# Machine-learning estimates for known or invented materials

formula	symmetry	case	functional	remark	result
tetragonal ZnGeP₂(110) covered by cubic SiC₂N₄(110)	-	-	ML-r2SCAN+rVV10	this method failed a lab check	W_sep 0.55 J m⁻²
KTaO3/AgTaO3 on BiAl0.75Lu0.25O3(001)	-	-	an ML model of a dielectric-dependent hybrid + SOC	this method failed a lab check	ΔEv (first layer relative to the second layer) -0.97 eV
BeSnAs₂	Pna2₁, no. 33	O dopant on an As site (OAs)	ML-DD-RSH-CAM	further charges may be stable	acceptor ionization energy (0/-1) 0.37 eV
BaNiO2	Cmcm	F on O's site	ML-HSE06	further charges may be stable	acceptor ionization energy (0/-1) 1.83 eV
Li₂FeGaO₄	P6₃mc, no. 186	(101̄0) slab	ML-r²SCAN	-	E_surf 0.98 J m⁻²
ZnO-GeO₂-SnO₂ glass (molar ratio 53:42:5)	-	-	ML-r2SCAN+rVV10	a learned potential made the glass	formation energy -1.68 eV per atom
Ga₂Cr₄O₉	I4̄m2, no. 119	-	ML-r2SCAN+U	without LO-TO splitting	ω_max(Γ) 743 cm-1
monolayer GeS on Mo(111)	-	-	ML-r2SCAN+rVV10 with HSE06 band edges	this method failed a lab check	φBn 1.08 eV
HfZn	Cmcm	(110) surface	ML-r²SCAN	-	WF 3.97 eV
HfRh₅Zn₄	P4/mmm, no. 123	-	ML-r²SCAN	-	enthalpy of formation -0.63 eV per atom
Ba₃O₂(O₂)	C2/m, no. 12	Ba-on-O antisite (BaO), at the defect's most favorable μ limit	ML-r2SCAN with HSE06 band edges	further charges may be stable	midgap formation energy 3.63 eV
Zr₅ZnS₉	P1̄, no. 2	-	ML-r²SCAN	-	resistivity ρ at 300 K 103 μΩ cm
SiO₂-ZrO₂-CaO glass (molar ratio 61:26:13)	-	-	ML-r2SCAN+rVV10	a learned potential made the glass	mass density 3.15 g/cm^3
W₃MoS₈	P6̄m2, no. 187	-	ML-HSE06	-	electronic contribution to the dielectric constant 10.6
a-Er₀.₆P₀.₄O₁.₅/Ge heterojunction	-	-	ML-r2SCAN with hybrid band edges	a learned potential made the glass; this method failed a lab check; 4f levels left out	ΔEc (insulator relative to the semiconductor) 3.57 eV
P4132 Mo3Al2C(100) on P4/nmm LaSF(001)	-	-	ML-r2SCAN+rVV10	this method failed a lab check	W_sep 1.65 J m⁻²
Zn₀.₆₂Zr₀.₃₁Ge₀.₀₇O₀.₅₅N₀.₅₅ glass	-	-	ML-r²SCAN	a learned potential made the glass	static dielectric constant 19.4
GeO₂-ZrO₂ glass (40 mol% ZrO₂, balance GeO₂)	-	-	ML-r2SCAN with HSE06's shift	a learned potential made the glass; this method failed a lab check	estimated optical band gap (Tauc) 5.11 eV
MoHg₅	Cm, no. 8	-	ML-r²SCAN	-	enthalpy of formation 0.19 eV per atom
BaLa₅In₆	Immm, no. 71	-	ML-r²SCAN	-	plasma energy 2.72 eV
R-3m NiCl2(0001) on F-43m GaP(110)	-	-	ML-r2SCAN+rVV10 with HSE06 band edges	-	ΔEv (film relative to the substrate) -2.38 eV
Hf₃Ti₄Fe₁₆O	P4̄3m, no. 215	(110) slab	ML-r²SCAN	-	E_surf 2.53 J m⁻²
YbMnNi₅Sb₃Pd	Pnma, no. 62	-	ML-r²SCAN	-	estimated energy gap 0.00 eV
orthorhombic PbZrO₃(001) covered by cubic Fe(100)	-	-	ML-r2SCAN+rVV10	this method failed a lab check	W_sep 2.36 J m⁻²